Estimates for ideal, clean interfaces

Calculations on Fm-3m HfN(100)/P4/mmm NbIr(110) with estimated r2SCAN+rVV10 yield a W_sep of 3.39 J/m². With estimated r2SCAN+rVV10, we obtain for C2/m BaBiO3(10-1)/Fm-3m PbSe(110) a W_sep of 0.83 J/m². With estimated r2SCAN+rVV10, we obtain for Cmcm ZrSi(010) on Pnnm PtGe2(110) a W_sep of 1.91 J/m². Calculations on F-43m ZnS(110)/F-43m LiZnN(110) with estimated r2SCAN+rVV10 yield a W_sep of 0.84 J/m². With estimated r2SCAN+rVV10, we obtain for Sc(0001) on BaO-terminated BaSnO3(001) (remark: this method failed a lab check: a work of adhesion's change between two substrates) a W_sep of 1.5 J/m². Calculations on Fm-3m Au(110)/Pm-3m Ti3AlC(100) with estimated r2SCAN+rVV10 yield a W_sep of 3.25 J/m². Calculations on Pnma Sb2S3(100)/I-42m Cu2ZnGeS4(001) with estimated r2SCAN+rVV10 yield a W_sep of 0.34 J/m². Calculations on Im-3m Na(100)/I4/mmm Ba2SnO4(001) with estimated r2SCAN+rVV10 (remark: this method failed a lab check: work of separation) yield a W_sep of 0.64 J/m². Calculations on Cu3Au(111) on SnO(001) with estimated r2SCAN+rVV10 (remark: this method failed a lab check: a work of adhesion's change between two substrates) yield a W_sep of 1.21 J/m². Calculations on P4/mmm MnGa(001)/R-3m MoB2(10-14) with estimated r2SCAN+rVV10 yield a W_sep of 4.23 J/m². Calculations on P63/mmc Co(0001)/I4/mcm CuAl2(211) with estimated r2SCAN+rVV10 yield a W_sep of 3.56 J/m². With estimated r2SCAN+rVV10, we obtain for R32 Ni3Se2(10-11)/Fm-3m TaN(100) a W_sep of 1.47 J/m². With estimated r2SCAN+rVV10, we obtain for P63/mmc ZrNi3(10-11) on P4/mbm Nb3B2(100) a W_sep of 5.36 J/m². Calculations on Cmcm DyCl3(010) on P-3m1 BaMg2Sb2(10-11) with estimated r2SCAN+rVV10 yield a W_sep of 0.35 J/m². With estimated r2SCAN+rVV10, we obtain for Cmc21 ZrGeTe4(010)/I-42d ZnSiAs2(110) a W_sep of 0.34 J/m². Calculations on Fd-3m HfMo2(110) on Fd-3m YPt2(110) with estimated r2SCAN+rVV10 yield a W_sep of 4.7 J/m². Calculations on Pmmn Cu3Sn(021)/Pm-3m RuAl(110) with estimated r2SCAN+rVV10 yield a W_sep of 3.06 J/m². Calculations on Pnma Ni2Si(100)/Fm-3m Na2Se(110) with estimated r2SCAN+rVV10 (remark: this method failed a lab check: work of separation) yield a W_sep of 1.2 J/m². Calculations on Pnnm CrB4(100)/Fm-3m MnO(100) with estimated r2SCAN+rVV10 (remark: this method failed a lab check: work of separation) yield a W_sep of 2.28 J/m². With estimated r2SCAN+rVV10, we obtain for Fm-3m LaTe(100)/Pm-3n Nb3Pt(100) a W_sep of 2.07 J/m². With estimated r2SCAN+rVV10, we obtain for P42/nmc Nb4O5(100) on I4/mcm W5Si3(110) a W_sep of 3.76 J/m². With estimated r2SCAN+rVV10, we obtain for Pm-3m SrTl(111)/P3121 GaPO4(0001) (remark: this method failed a lab check: work of separation) a W_sep of 2.67 J/m². With estimated r2SCAN+rVV10, we obtain for Pnma Ir2Si(001) on Fd-3m SrPd2(100) a W_sep of 2.78 J/m². Calculations on I4/mmm TiGa3(101)/Fd-3m LuRh2(111) with estimated r2SCAN+rVV10 yield a W_sep of 3.99 J/m². With estimated r2SCAN+rVV10, we obtain for P21/c MoO2(10-1)/P4/mbm V3B2(100) a W_sep of 3.43 J/m². Calculations on Fm-3m Co2FeAl(111)/P63/mmc Ti(0001) with estimated r2SCAN+rVV10 yield a W_sep of 5.33 J/m². With estimated r2SCAN+rVV10, we obtain for Pm-3m SrMg(100)/Fm-3m Al(110) a W_sep of 1.91 J/m². Calculations on Cm AlGa3N4(010) [wurtzite (11-20)]/P63/mmc AgCoO2(0001) with estimated r2SCAN+rVV10 yield a W_sep of 2.03 J/m². With estimated r2SCAN+rVV10, we obtain for P42/ncm AuI(001)/R-3c Al2O3(0001) a W_sep of 0.39 J/m². Calculations on I4/mmm Bi2O2Se(103) on P4/nmm NdOCl(001) with estimated r2SCAN+rVV10 yield a W_sep of 0.54 J/m². With estimated r2SCAN+rVV10, we obtain for P4/mmm MnPt(110) on Fd-3m PrPt2(110) a W_sep of 3.21 J/m². Calculations on Cu3Au(111) on OsO2(101) with estimated r2SCAN+rVV10 (remark: this method has passed no lab check, and failed one on pairs that react) yield a W_sep of 1.93 J/m².